Approximate values from a learned model for possibly hypothetical materials.

cubic strontium silver palladium oxide Sr7AgPd24O32(110) surface in #204 by ML-DFT-r2SCAN → vacuum work function 4.17 eV